Rough figures, taken from calculations and perturbed at random.

The approximate HSE result for the trap level E_t − E_v (+1/0) of the Zn–F complex (Zn_In–F_i) in bixbyite indium oxide (Ia-3) (remark: Zn_In–F_i(+1) can rearrange into a lower defect; Zn_In–F_i(0) can rearrange into a lower defect; the host may rearrange around Zn_In–F_i(0); Zn_In–F_i can rearrange into a lower defect) is 0.49 eV.
With approximate HSE06+SOC, the electron Schottky barrier shift Δφ_Bn for sulfur substituted for silicon at site 1 (next to 2 Ge and 2 Si) in atomic plane 1 of wide sample 1 of an amorphous Ti0.50(Si,Ge)0.50 contact on Si0.5Ge0.5 is about -0.19 eV.
Approximate r2SCAN+rVV10 predicts the work per unit area to separate the interface into two free surfaces for rhombohedral Ni3S2(10-11) on top of cubic ZrN(100) to be 1.77 J/m2.
Density functional theory with approximate r²SCAN puts the E_m along [0 0 1] for vanadium migration by the interstitial mechanism in Si3N4 (P63/m, β-phase, charge +2, unpaired electrons: 3) at about 1.5 eV.
The short answer is that the approximate r2SCAN+rVV10 with HSE06 band edges valence band lineup (SnSb2Te4 measured from MoSe2) for MoSe2 on SnSb2Te4 (remark: this method failed a lab check: barrier for holes) is 0.93 eV.
Question: For B on Ga's site next to N on As's site in zinc-blende GaAs (F-43m), what is the binding energy E_b (neutral pair from neutral constituents, energy released on pairing) in approximate HSE? Answer: -0.70 eV.
With approximate HSE, the trap depth E_c − E_t (+1/0) for a Ga substitutional on Sn in alpha-tin monoxide (P4/nmm) is 0.4 eV.
With approximate HSE, the trap depth E_c − E_t (+1/0) for the Sn–Zn complex (Sn_In–Zn_Ga) in IGZO (InGaZnO4) (P2/m, atomically ordered alloy) is 2.71 eV.
The short answer is that the approximate HSE trap level E_t − E_v (-1/-3) for the Sc–Sn complex (Sc_Hf–Sn_Hf) in m-hafnium oxide is 4.1 eV.
In approximate HSE, the binding energy E_b (C_O^-2 + F_i^-1 → (C_O-F_i)^-3, energy released on pairing) associated with the C–F complex (C_O–F_i) in baddeleyite (zirconia) (remark: C_O–F_i can rearrange into a lower defect; F_i can rearrange into a lower defect) is about -0.10 eV.
Applied to the Sb–vacancy complex (Sb_Ge–Vac_O) in tetragonal germanium dioxide, approximate r²SCAN gives the metastable trap level E_t − E_v (+2/+1) as 0.51 eV.
In this work, the valence band lineup (ZrS3 measured from AlOCl) for AlOCl/ZrS3 bilayer (remark: this method failed a lab check: barrier for holes) at the approximate r2SCAN+rVV10 with HSE06 band edges level is 1.94 eV.
Entry for zircon-type ZrSiO4(100) on top of fluorite CaF2(111): approximate r2SCAN+rVV10 work per unit area to separate the interface into two free surfaces = about 1.35 J/m2.
We consider the Al–vacancy complex (Al_Ti–Vac_O) in anatase titanium dioxide, for which the approximate HSE trap level E_t − E_v (+2/+1) is about 0.67 eV.
If you need the p-type Schottky barrier height for an Y3Au2/Ge(110) stack (remark: this method failed its lab check), approximate r2SCAN with HSE06 band edges gives about 0.40 eV.
If you need the binding energy E_b (F_O^+1 + Sc_Mg^+1 → (F_O-Sc_Mg)^+2, energy released on pairing) for the F–Sc complex (F_O–Sc_Mg) in magnesium oxide (MgO) (Fm-3m), approximate r²SCAN gives -0.51 eV.
The value we adopt for the approximate r2SCAN+rVV10 with HSE06 band edges valence band lineup (HgI2 measured from GaTe) of GaTe/HgI2 bilayer (remark: this method failed a lab check: barrier for holes) is -1.18 eV.
Checked the approximate r²SCAN rigid work of separation for crystalline NbRh on amorphous HfO2 with 7 O/nm² between them (remark: a learned potential made the glass) and got about 3.72 J/m2.
